Ca3UO6 (P21/c), Sc on O's site
functional: an ML model of the study of a defect (r2SCAN, against HSE06's band edges)
remark: further charges may be stable
defect's formation energy in mid-gap, under the growth that favours it: 3.1 eV

trigonal intermetallic YZn4Cu4Pt (P31m)
functional: ML-DFT (r2SCAN)
plasma frequency: 5.4 eV

hexagonal niobium nitride (10-11) on a cubic beryllium sulfide (100) substrate
functional: ML-r2SCAN+rVV10 with HSE06 band edges
remark: this method failed a lab check
electron barrier: 1.4 eV

cubic cesium hexachloroplatinate (110) covered by hexagonal CaIn2P2(10-10)
functional: ML-r2SCAN+rVV10
remark: this method failed a lab check
work of separation: 0.6 J/m²

CaMnAl2 (Cmcm)
functional: ML-DFT (r2SCAN)
bulk modulus: 54 GPa

MnFeSi2 (P21)
functional: ML-DFT (r2SCAN)
resistivity at 300 K: 70 μΩ cm

monoclinic zinc beryllium oxide (ZnBe5O6) (C2/m), at 300 K
functional: ML-DFT (r2SCAN)
isotopically pure lattice thermal conductivity: 26 W/(m K)

LaN6Sb4 (P-6m2), (10-10) surface
functional: ML-DFT (r2SCAN)
surface energy: 0.3 J/m²

silver(100)/α-In2Se3 monolayer (tetrahedral indium down) contact
functional: ML-r2SCAN+rVV10 with HSE06 band edges
remark: this method failed a lab check
electron barrier: 0.1 eV

amorphous Al₀.₄₃Ta₀.₃₈Si₀.₁₉Ox
functional: an ML model of a learned potential
density: 4.6 g/cm³

amorphous Ge73Mo18Te5Hf4 oxide
functional: ML-r2SCAN+rVV10
remark: a learned potential made the glass
Young's modulus: 44 GPa

monoclinic Li5Ga2SbTe2Se2O4 (P2)
functional: ML-r2SCAN+rVV10
shear modulus: 21 GPa

Y2MgZn16 (R3m)
functional: ML-DFT (r2SCAN)
estimated band gap: 0.0 eV

amorphous Al63Si37 oxynitride with 19% N
functional: ML-DFT (r2SCAN)
remark: a learned potential made the glass
estimated gap with tail states: 3.6 eV

amorphous barium silicon yttrium oxynitride (Si/(Ba+Si+Y) = 0.35, Y/(Ba+Si+Y) = 0.1, N/(N+O) = 0.6)
functional: ML-r2SCAN with HSE06's shift
remark: a learned potential made the glass; this method failed a lab check
estimated Tauc gap: 2.9 eV

orthorhombic diantimony triselenide (Pnma), Br_Se center
functional: ML-hybrid DFT (HSE06)
remark: further charges may be stable
transition level above valence band (+1/0): 1.4 eV